ML estimates for real and hypothetical materials:

At the ML-r2SCAN shifted to the HSE06 gap level, monoclinic Mg₃Hf₂TiN₆ (C2/m) shows a refractive index n (λ → ∞) of 2.73.